Mn2.12Rh0.03Pb5B2 (ML-estimated elastic constant C44: 21 GPa)